Machine-learning estimates (not first-principles results)

According to ML-r2SCAN+SOC, Ga7Al7S20 (space group P-42_1m) has a linear spin-splitting coefficient of the conduction band of 0.0385 eV Å.

According to ML-r2SCAN+SOC, BeLaRbCl6 (space group P-31c) has a linear spin-splitting coefficient of the conduction band of 0.0000 eV Å.